Q: What does ML-DFT-r2SCAN give for a film of Hf<sub>5</sub>Sn<sub>3</sub> on InAlP<sub>2</sub>(110)?
A: The interface energy E<sub>int</sub> is -0.02 J/m^2.